Estimated by a model fitted to DFT

4H-SiC (space group #186), nearest-neighbor Se$_{\mathrm{C}}$–Sc$_{\mathrm{C}}$ pair
functional: ML-estimated HSE06 hybrid DFT
binding energy ((Sc$_{\mathrm{C}}$–Se$_{\mathrm{C}}$) (q = +3) from Sc$_{\mathrm{C}}$ (q = +1) + Se$_{\mathrm{C}}$ (q = +2), positive = bound): -0.17 eV

Ge (space group Fd-3m), Ca migration by the vacancy mechanism, diamond-cubic, on Ge's site, paired with a vacancy of Ge, charge +2
functional: ML-estimated HSE06 hybrid DFT
migration barrier: 1.75 eV

periclase (MgO), nearest-neighbor Na$_{\mathrm{i}}$–Cl$_{\mathrm{O}}$ pair
functional: ML-HSE06 hybrid DFT
binding energy (E$_{F}$ at the CBM, positive = bound): -0.07 eV

HfZrO$_{4}$ (space group #7), nearest-neighbor Sc$_{\mathrm{Hf}}$–B$_{\mathrm{Hf}}$ pair, compositionally ordered alloy
functional: surrogate HSE06 hybrid DFT
remark: shallow levels aren't counted
(3-/4-) charge transition level above the VBM: 5.37 eV

zinc-blende GaP (space group #216), nearest-neighbor Mn$_{\mathrm{i}}$–v$_{\mathrm{Ga}}$ pair
functional: surrogate HSE06 hybrid DFT
binding energy ((v$_{\mathrm{Ga}}$–Mn$_{\mathrm{i}}$) (q = -1) from v$_{\mathrm{Ga}}$ (q = -2) + Mn$_{\mathrm{i}}$ (q = +1), positive = bound): 2.9 eV

α-quartz SiO2 (space group P3221), As on Si's site next to interstitial Na
functional: ML-estimated HSE06 hybrid DFT
binding energy ((As$_{\mathrm{Si}}$–Na$_{\mathrm{i}}$) (q = +2) from As$_{\mathrm{Si}}$ (q = +1) + Na$_{\mathrm{i}}$ (q = +1), positive = bound): -1.27 eV

ZrO2 (space group P21/c), N migration by the interstitial mechanism, monoclinic, charge +5
functional: surrogate HSE06 hybrid DFT
migration barrier: 1.58 eV

WS2 (space group P63/mmc), Si migration by the interstitial mechanism, bulk 2H, charge 0
functional: ML-estimated r2SCAN meta-GGA
migration barrier: 0.91 eV

cubic GaAs, nearest-neighbor Ge$_{\mathrm{Ga}}$–Cl$_{\mathrm{As}}$ pair
functional: estimated HSE06 hybrid DFT
binding energy (neutral pair from neutral constituents, positive = bound): 0.56 eV

wurtzite GaN (space group P63mc), vacancy of Ga next to interstitial Na
functional: ML-estimated HSE06 hybrid DFT
binding energy ((v$_{\mathrm{Ga}}$–Na$_{\mathrm{i}}$) (q = 0) from v$_{\mathrm{Ga}}$ (q = -1) + Na$_{\mathrm{i}}$ (q = +1), positive = bound): 1.72 eV

m-HfO$_{2}$, nearest-neighbor Li$_{\mathrm{Hf}}$–La$_{\mathrm{Hf}}$ pair
functional: ML-estimated HSE06 hybrid DFT
remark: shallow levels aren't counted
(+/0) charge transition level above the VBM: 0.51 eV

wurtzite AlN (space group #186), nearest-neighbor N$_{\mathrm{i}}$–Fe$_{\mathrm{Al}}$ pair
functional: estimated HSE06 hybrid DFT
remark: shallow levels aren't counted
(-/2-) charge transition level above the VBM: 4.07 eV

cubic Sc2O3 (space group Ia-3), Se on O's site next to interstitial F
functional: estimated HSE06 hybrid DFT
remark: shallow levels aren't counted
(+/-) charge transition level above the VBM: 2.36 eV

h-BN, nearest-neighbor In$_{\mathrm{B}}$–Cl$_{\mathrm{N}}$ pair
functional: ML-HSE06 hybrid DFT
binding energy ((Cl$_{\mathrm{N}}$–In$_{\mathrm{B}}$) (q = +2) from Cl$_{\mathrm{N}}$ (q = +2) + In$_{\mathrm{B}}$ (q = 0), positive = bound): 1.06 eV

bixbyite In2O3 (space group Ia-3), Mo on In's site next to interstitial H
functional: ML-HSE06 hybrid DFT
binding energy ((Mo$_{\mathrm{In}}$–H$_{\mathrm{i}}$) (q = +2) from Mo$_{\mathrm{In}}$ (q = +1) + H$_{\mathrm{i}}$ (q = +1), positive = bound): -0.3 eV

C (space group #227), nearest-neighbor K$_{\mathrm{i}}$–Co$_{\mathrm{i}}$ pair
functional: surrogate HSE06 hybrid DFT
binding energy ((Co$_{\mathrm{i}}$–K$_{\mathrm{i}}$) (q = -1) from Co$_{\mathrm{i}}$ (q = -1) + K$_{\mathrm{i}}$ (q = +1) + e⁻, positive = bound): 2.04 eV

alpha-Al2O3 (space group R-3c), Be on Al's site next to Y on Al's site
functional: ML-HSE06 hybrid DFT
binding energy ((Be$_{\mathrm{Al}}$–Y$_{\mathrm{Al}}$) (q = 0) from Be$_{\mathrm{Al}}$ (q = 0) + Y$_{\mathrm{Al}}$ (q = 0), positive = bound): 0.51 eV

2H-MoS2 (space group P63/mmc), Ge on Mo's site next to Sn on Mo's site
functional: ML-HSE06 hybrid DFT
remark: shallow levels aren't counted
(2-/3-) charge transition level above the VBM: 1.19 eV

rutile SnO$_{2}$ (space group #136), nearest-neighbor Cl$_{\mathrm{i}}$–Sb$_{\mathrm{Sn}}$ pair
functional: estimated HSE06 hybrid DFT
remark: shallow levels aren't counted
(+/0) charge transition level below the CBM: 0 eV

hexagonal La2O3 (space group P-3m1), Ti on La's site next to interstitial Cu
functional: ML-predicted HSE06 hybrid DFT
binding energy ((Ti$_{\mathrm{La}}$–Cu$_{\mathrm{i}}$) (q = +2) from Ti$_{\mathrm{La}}$ (q = +1) + Cu$_{\mathrm{i}}$ (q = +1), positive = bound): 0.52 eV

rutile GeO$_{2}$, nearest-neighbor Ta$_{\mathrm{Ge}}$–I$_{\mathrm{O}}$ pair
functional: estimated HSE06 hybrid DFT
remark: shallow levels aren't counted
(3+/2+) charge transition level above the VBM: 0.16 eV

ZB InP, nearest-neighbor Fe$_{\mathrm{i}}$–As$_{\mathrm{In}}$ pair
functional: ML-estimated HSE06 hybrid DFT
binding energy (neutral pair from neutral constituents, positive = bound): 0.58 eV

anatase TiO$_{2}$ (space group #141), nearest-neighbor Si$_{\mathrm{O}}$–Re$_{\mathrm{Ti}}$ pair
functional: surrogate HSE06 hybrid DFT
remark: shallow levels aren't counted
(3+/+) charge transition level below the CBM: 0.9 eV

zircon-type HfSiO$_{4}$, migration of the Mn interstitial, 3+ charge state
functional: ML-r2SCAN meta-GGA
migration barrier: 0.65 eV